Cs2Ga(NO3)5 in #156 | ML-r2SCAN shifted to the HSE06 gap | refractive index at 589 nm: 1.61
Sc2ZrS5 in #107 | ML-DFT (r2SCAN) | electron polaron binding: 55 meV
Ca4W2FeIn in #166 | ML-DFT (r2SCAN) | reflectance (dip in reflectance): 46.1 %
LiLa6CoIrRh in #44 | ML-DFT (r2SCAN) | formation energy with spin-orbit coupling: -0.34 eV/atom